Machine-learning estimates for materials that may not exist (not first-principles results).

## NaCuAlF6 [P-31c]
ML-r2SCAN results
remark: without LO-TO splitting
top optical phonon: 631 cm⁻¹